Estimates for ideal, clean interfaces

According to ML-predicted r2SCAN+rVV10, tetragonal K2MgH4(001) with a hexagonal YSi2(10-10) overlayer (remark: this method failed a lab check: work of separation) has a W_sep of 0.4 J m⁻².
According to ML-predicted r2SCAN+rVV10, hexagonal Mo2GaC(0001) with an orthorhombic PtSi(100) overlayer has a W_sep of 4.3 J m⁻².
According to ML-predicted r2SCAN+rVV10, cubic SrO(100) with a cubic Y2Ti2O7(100) overlayer has a W_sep of 1.3 J m⁻².
At the ML-predicted r2SCAN+rVV10 level, FeB-type ZrGe(001) with a tetragonal Hf3Ge2(110) overlayer shows a W_sep of 2.8 J m⁻².
According to ML-predicted r2SCAN+rVV10, tetragonal MoSi2(001) with a CsCl-type ErMg(111) overlayer has a W_sep of 3.3 J m⁻².
At the ML-predicted r2SCAN+rVV10 level, R-3m PtCoO2(0001) on Pm-3m NbO(110) shows a W_sep of 4.7 J m⁻².
At the ML-predicted r2SCAN+rVV10 level, cubic BN(100) with a rhombohedral Ga2O3(01-12) overlayer shows a W_sep of 3.9 J m⁻².
According to ML-predicted r2SCAN+rVV10, P6422 TaSi2(0001) on P63/mcm Zr5Ge3(0001) has a W_sep of 3.6 J m⁻².
At the ML-predicted r2SCAN+rVV10 level, Pm-3m PdCu3(100) on P4/nmm NdOBr(001) (remark: this method failed a lab check: work of separation) shows a W_sep of 0.5 J m⁻².
At the ML-predicted r2SCAN+rVV10 level, orthorhombic V2B3(010) with a hexagonal Ti(0001) overlayer shows a W_sep of 5.3 J m⁻².
At the ML-predicted r2SCAN+rVV10 level, cubic CaO(100) with an orthorhombic Pt2Ge3(001) overlayer (remark: this method failed a lab check: work of separation) shows a W_sep of 1.1 J m⁻².
At the ML-predicted r2SCAN+rVV10 level, monoclinic NbTe2(20-1) with a D0a Cu3Al(001) overlayer shows a W_sep of 1 J m⁻².
At the ML-predicted r2SCAN+rVV10 level, Cmcm BaPd(010) on P63/mmc Ta2GaC(0001) shows a W_sep of 1.4 J m⁻².
At the ML-predicted r2SCAN+rVV10 level, Pm-3m PdCu3(110) on P2/c Lu2WO6(101) (remark: this method failed a lab check: work of separation) shows a W_sep of 1.5 J m⁻².
At the ML-predicted r2SCAN+rVV10 level, Ibam V6Si5(010) on Fm-3m Co(100) shows a W_sep of 5 J m⁻².
According to ML-predicted r2SCAN+rVV10, Pm-3m LiTl(100) on Fm-3m K2SnCl6(100) (remark: this method failed a lab check: work of separation) has a W_sep of 1.3 J m⁻².
According to ML-predicted r2SCAN+rVV10, hexagonal TiSe(10-10) with a tetragonal TiGa3(101) overlayer has a W_sep of 1.8 J m⁻².
At the ML-predicted r2SCAN+rVV10 level, cubic PbTiO3(110) with a cubic ZrN(100) overlayer (remark: this method failed a lab check: work of separation) shows a W_sep of 2.1 J m⁻².
At the ML-predicted r2SCAN+rVV10 level, Fd-3m TiW(111) [bcc (111)] on Fm-3m BaF2(111) (remark: this method failed a lab check: work of separation) shows a W_sep of 1.6 J m⁻².
According to ML-predicted r2SCAN+rVV10, Im-3m V(111) on R-3c TeO3(01-12) (remark: this method failed a lab check: work of separation) has a W_sep of 8.4 J m⁻².
According to ML-predicted r2SCAN+rVV10, tetragonal V3B2(201) with a WC-type ZrTe(10-10) overlayer has a W_sep of 1.5 J m⁻².